# Predictions of a model fitted to DFT for real and hypothetical materials (not calculations)

Crystal	Functional	Remark	Electron barrier [eV]
orthorhombic dimolybdenum carbide (111) on top of cubic calcium oxide (100)	ML-r2SCAN+rVV10 with HSE06 band edges	this method failed a lab check	1.70
fcc copper(111) on top of cubic silver chloride (110), coincidence cell 2	ML-r2SCAN+rVV10 with HSE06 band edges	this method failed a lab check	0.88
cubic thorium mononitride (100) on top of B1 magnesium oxide (100)	ML-r2SCAN+rVV10 with HSE06 band edges	this method failed a lab check	1.97
hexagonal magnesium(101̄1) on top of tetragonal cadmium diarsenide (100)	ML-r2SCAN+rVV10 with HSE06 band edges	this method failed a lab check	0.01